Neural-network predictions (not calculations)

With ML-DFT (r2SCAN), we obtain for the (010) surface of LaCuSnSe3 [P21/m] a surface energy of 0.35 J/m². With ML-DFT (r2SCAN), we obtain for Ga4SrB4 (310) [P42/n] a surface energy of 1.09 J/m². Calculations on SnS (001) [P4/nmm] with ML-r2SCAN+rVV10 yield a surface energy of 0.22 J/m². With ML-DFT (r2SCAN), we obtain for SnTi5N2 (021) [Cmmm] a surface energy of 1.87 J/m². Calculations on Nb12Ta7N20 (10-10) [P63/mmc] with ML-DFT (PBEsol) yield a surface energy of 2.71 J/m². Calculations on the (110) surface of La3GeC [Pm-3m] with ML-DFT (r2SCAN) yield a surface energy of 0.78 J/m². With ML-DFT (PBEsol), we obtain for Nb2HfGe (100) [P42/n] a surface energy of 2.24 J/m². With ML-DFT (r2SCAN), we obtain for Sn12Al4Ba (100) [Im-3] a surface energy of 0.60 J/m².